Calculated results with some random noise added

Task: estimate the approximate HSE06 result for the C-on-Al substitution in the first coordination shell of substitutional Ti on the Al site in alpha-Al2O3 [R-3c] (remark: C_Al–Ti_Al(0) has rearranged away from the named sites).
Answer: binding energy of the complex formed via C_Al(0) + Ti_Al(0) → C_Al–Ti_Al(0) 1.32 eV

Q: What does approximate HSE06 give for a complex of the C_N substitutional defect and the Sn_Ga substitutional defect at nearest-neighbour separation in hexagonal GaN?
A: The binding energy of the pair in charge state +1 is 0.46 eV.